Throughout this document, values are a machine-learned model's estimates of what the named functional would produce, not calculations or measurements. Some random noise has been added.

For a system consisting of substitutional In on the Ge site in the interfacial region of ZrSi/Ge(001) (remark: an idealized interface), the ML-predicted r2SCAN best-site segregation energy is -0.83 eV.
In this work, the work of adhesion (energy per area to part the interface into relaxed surfaces, leaving the impurity where the energy is lower) for the Al3Sc(111)/Ti-ended aluminium diboride-type TiB2(0001) interface with 5.8e14 Zr atoms per square centimetre (remark: not checked against measurements) at the ML-predicted r2SCAN level is 3.4 J/m².
System: a single S atom replacing Si at the boundary between SiGe(001) and a film of YGa2 (remark: an idealized interface); functional: ML-predicted r2SCAN; interface segregation energy: -2.27 eV.
If you need the trapping energy (energy released when the neutral cluster binds one more neutral interstitial) for a monovacancy with one As substituted in its first shell in silicon with one Fe atom in an interstitial position attached, ML-predicted HSE06 gives 4.1 eV.
As for an interstitial Ag atom at the amorphous Ga2O3/Si3Ge(001) interface (remark: an idealized interface; a learned potential made the glass), the dopant segregation energy with ML-predicted r2SCAN comes out at -2.1 eV.
The ML-predicted HSE06 neutral-pair binding energy for substitutional Cl on the S site in the first coordination shell of an empty Mo lattice site in monolayer MoS2 is 2.4 eV.
As for AlAs (F-43m) containing C at a site normally held by As and the Ru interstitial as nearest neighbours, the binding energy (drop in energy from two distant neutral defects to one neutral pair) with ML-predicted HSE06 comes out at about 1.4 eV.
The value we adopt for the ML-predicted HSE06 total complex binding energy (summed formation energies of the neutral constituents minus that of the neutral cluster) of the vacancy-dopant cluster B2V in Ge is about 0.63 eV.
Density functional theory with ML-predicted r2SCAN+rVV10 puts the relaxed work of separation for Ir(111) in contact with YF3(111) (β-YF3 structure) across an interface containing B at 1/3 monolayer coverage (remark: this method failed a lab check: a work of adhesion's change between two substrates) at 0.6 J/m2.
The ML-predicted r2SCAN+rVV10 value of the relaxed film-substrate work of separation for an overlayer of Cu(111) on MnP-type NiGe(210) with a sheet density of 8.0e14 F atoms per cm² at the buried interface (remark: this method has passed no lab check, and failed one on pairs that react) is about 1.5 J/m2.
With the ML-predicted r2SCAN functional, the segregation energy per atom (most stable interface position minus a position inside the semiconductor) for an interface between Lu3Si5 and Ge(001) containing interstitial Mn (remark: an idealized interface) works out to -3.67 eV.
The ML-predicted HSE06 data give the neutral-interstitial binding energy for one Au atom in an interstitial position held at a cluster of one Ga substituted next to a vacancy in Ge as 4.7 eV.
For a system consisting of B at an interstitial site held at a cluster of four Se substituted next to a vacancy in germanium (remark: all defects neutral), the ML-predicted HSE06 interstitial trapping energy is 1.77 eV.
The ML-predicted HSE06 prediction for the neutral-state binding energy of Ge containing substitutional Hf and the Na interstitial as nearest neighbours is 0.5 eV.
